In place of calculations or measurements, all entries below give a machine-learned model's estimate of what the named method would yield. Some random noise has been added.

In ML-estimated HSE06, the binding energy (positive if they attract) (between neutral defects) associated with a defect pair of a S-for-O substitution and a Te-for-O substitution in tetragonal tin monoxide is about -0.3 eV.
ML-estimated r²SCAN interface segregation energy (lowest-energy interface site minus semiconductor bulk site) for S on a host lattice site where TiNi₃ (relaxed from COD 1010452) meets Si(111) (remark: an idealized interface): -2.14 eV.
[ML-estimated r²SCAN] The work of adhesion (energy per area to part the interface into relaxed surfaces, leaving the impurity where the energy is lower) for an overlayer of Co(0001) on Li₃PO₄(110) with 5.2 atoms/nm² of C at the buried interface (remark: not checked against measurements) is 0.4 J/m^2.
ML-estimated HSE06 puts the binding energy (positive if they attract) (between neutral defects) for a Ni substitutional on Ge paired with Li in an interstitial position in zincblende SiGe (No. 216, ordered alloy phase) at about 1.9 eV.
For reference, the ML-estimated r²SCAN segregation energy (negative when the best interface site is more stable than a site inside the semiconductor) for the Ir (fcc)/Si(001) interface with Ag at an interstitial site (remark: an idealized interface) is -2.49 eV.
Using ML-estimated r²SCAN, we find that the bulk-to-interface transfer energy (dopant energy at the best interface site minus that in the semiconductor) for one Pd atom in an interstitial position at the interface of Si(110) with an overlayer of Ir (fcc) (remark: an idealized interface) is -1.80 eV.
The ML-estimated r²SCAN result for the best-site segregation energy (interface minus semiconductor interior) of the B interstitial at the interface that Si(110) forms with Pt₂Si (remark: an idealized interface) is about -2.8 eV.
In this work, the binding energy (positive if they attract) (between neutral defects) for a substitutional Ba impurity paired with a substitutional Ga impurity in Si (silicon) at the ML-estimated HSE06 level is 1.0 eV.
The ML-estimated r²SCAN+rVV10 result for the relaxed work of separation of the CuAu(101)/C49-type TiSi₂(010) interface after the addition of 2.4 atoms/nm² of S (remark: this method has passed no lab check, and failed one on pairs that react) is 1.77 J/m^2.
In the ML-estimated r²SCAN+rVV10 description of the Co(0001)/TiN(110) stack with N at an areal density of 12.7 nm^-2 between the layers (remark: this method has passed no lab check, and failed one on pairs that react), the relaxed work of separation (impurity left on the energetically preferred surface) is about 2.23 J/m^2.
Question: For the Pt–B complex (Pt$_\text{Cd}$–B$_\text{i}$) in zinc blende cadmium telluride, what is the complex binding energy (neutral pair from neutral constituents, positive = bound) in ML-estimated HSE06? Answer: 2.5 eV.
Modelling an interstitial Al atom added to the vacancy-dopant cluster C3V in Si (remark: all defects neutral) with ML-estimated HSE06, one finds that the interstitial trapping energy is 5.9 eV.
